Estimates from a network trained on simulations (not first-principles results).

crystal & method & remark & conduction-band offset ΔE$_{c}$ (barrier for electrons) [eV] \\
\hline
amorphous Zn0.6In0.4O1.2 on 4H-SiC & ML-r²SCAN with hybrid band edges & a learned potential made the glass; this method failed a lab check & -1.85 \\